Machine-learning estimates, not calculations

crystal	method	remark	interface separation energy [J/m²]
Pt(111) on a Mo₂B(101) substrate	ML-estimated r²SCAN+rVV10	this method has passed no lab check, and failed one on pairs that react	4.9